Estimated by a model fitted to DFT

ML-estimated r2SCAN+rVV10 run on Sc-terminated ScB2(11−21)–Ni(001) interface (remark: this method has passed no lab check, and failed one on pairs that react) finished: W_sep = 3.9 J m-2
ML-estimated r2SCAN+rVV10 run on rhombohedral Ti2O3(0001)/trigonal Ti2O(0001) interface finished: W_sep = 3.4 J m-2
ML-estimated r2SCAN+rVV10 run on P63/mmc Zr(10-10) on Fm-3m HfN(100) finished: W_sep = 3 J m-2
ML-estimated r2SCAN+rVV10 run on orthorhombic CrB(021)/orthorhombic Ag3Sn(001) interface finished: W_sep = 3.3 J m-2
ML-estimated r2SCAN+rVV10 run on monoclinic Nb2Se(100)/hexagonal Nb5N6(0001) interface finished: W_sep = 1.7 J m-2
ML-estimated r2SCAN+rVV10 run on tetragonal NbTe4(100)/hexagonal LiPd(10-10) interface finished: W_sep = 1.6 J m-2
ML-estimated r2SCAN+rVV10 run on Fe2P-type Pd2Si(0001)/tetragonal NiF2(110) interface (remark: this method failed a lab check: work of separation) finished: W_sep = 0.9 J m-2
ML-estimated r2SCAN+rVV10 run on face-centered cubic Rh(110)/tetragonal Ti5Si4(101) interface finished: W_sep = 5.6 J m-2